Surrogate-model predictions

When a tetragonal PrOCl(001)/cubic LiF(100) junction is calculated with estimated r2SCAN+rVV10, the interfacial work of separation is 0.26 J/m².
When a cubic LaS(100)/trigonal CaMg2N2(0001) junction is calculated with estimated r2SCAN+rVV10 (remark: this method failed a lab check: work of separation), the interfacial work of separation is 0.86 J/m².
We ran estimated r2SCAN+rVV10 on a cubic LiTl(100)/cubic BaF2(110) junction (remark: this method failed a lab check: work of separation) and found that its interfacial work of separation is 0.77 J/m².
When a hexagonal MgB2(10-10)/orthorhombic PdSe2(001) junction is calculated with estimated r2SCAN+rVV10 (remark: this method failed a lab check: work of separation), the interfacial work of separation is 1.64 J/m².
When P63/mcm Y5Ge3(0001) on F-43m AlSb(111)A is calculated with estimated r2SCAN+rVV10 (remark: this method failed a lab check: work of separation), the interfacial work of separation is 2.14 J/m².
We ran estimated r2SCAN+rVV10 on a cubic Au(100)/hexagonal La(0001) junction and found that its interfacial work of separation is 3.22 J/m².
When I41md TaAs(001) on P2/c ScNbO4(110) is calculated with estimated r2SCAN+rVV10 (remark: this method failed a lab check: work of separation), the interfacial work of separation is 1.15 J/m².
When a monoclinic V2O5(001)/trigonal HfS2(0001) junction is calculated with estimated r2SCAN+rVV10, the interfacial work of separation is 0.22 J/m².
We ran estimated r2SCAN+rVV10 on a cubic Cu2O(110)/monoclinic TiS3(001) junction and found that its interfacial work of separation is 0.93 J/m².
When a tetragonal W5Si3(101)/tetragonal Ti5Se4(100) junction is calculated with estimated r2SCAN+rVV10, the interfacial work of separation is 1.63 J/m².
We ran estimated r2SCAN+rVV10 on Pa-3 CuS2(110) on Immm Nb3B4(001) and found that its interfacial work of separation is 3.76 J/m².
We ran estimated r2SCAN+rVV10 on an orthorhombic SrSi6N8(010)/rhombohedral TeO3(01-12) junction and found that its interfacial work of separation is 3.91 J/m².
When Mo(110) on Ti-ended Ti2SC(0001) (211 MAX structure) is calculated with estimated r2SCAN+rVV10 (remark: this method has passed no lab check, and failed one on pairs that react), the interfacial work of separation is 4.63 J/m².
We ran estimated r2SCAN+rVV10 on Cmcm ScGe(111) on P-6m2 ZrTe(10-10) and found that its interfacial work of separation is 0.78 J/m².
We ran estimated r2SCAN+rVV10 on P63/mmc MnSb(10-11) on P63/mmc Ti2GaN(0001) and found that its interfacial work of separation is 3.46 J/m².
We ran estimated r2SCAN+rVV10 on P63/mmc AuSn(10-10) on Fm-3m TiN(100) and found that its interfacial work of separation is 0.92 J/m².
We ran estimated r2SCAN+rVV10 on an orthorhombic WTe2(001)/tetragonal V3B2(100) junction and found that its interfacial work of separation is 1.58 J/m².
When a tetragonal CuAlS2(101)/rhombohedral Ba3Nb2O8(01-12) junction is calculated with estimated r2SCAN+rVV10, the interfacial work of separation is 1.15 J/m².
We ran estimated r2SCAN+rVV10 on a cubic K(110)/tetragonal Sn(110) junction and found that its interfacial work of separation is 0.95 J/m².
When Fd-3m YRh2(110) on Fm-3m Ag(111) is calculated with estimated r2SCAN+rVV10, the interfacial work of separation is 2.47 J/m².
We ran estimated r2SCAN+rVV10 on a cubic Al(100)/cubic NbRh3(110) junction and found that its interfacial work of separation is 5.14 J/m².
We ran estimated r2SCAN+rVV10 on a W(100) (Pm-3n)/cubic Li(100) junction and found that its interfacial work of separation is 2.51 J/m².
We ran estimated r2SCAN+rVV10 on a hexagonal Nb3S4(10-10)/cubic CsPbF3(110) junction (remark: this method failed a lab check: work of separation) and found that its interfacial work of separation is 0.83 J/m².
When Pm-3m LuMg(110) on Fm-3m Mg2Sn(110) is calculated with estimated r2SCAN+rVV10 (remark: this method failed a lab check: work of separation), the interfacial work of separation is 1.65 J/m².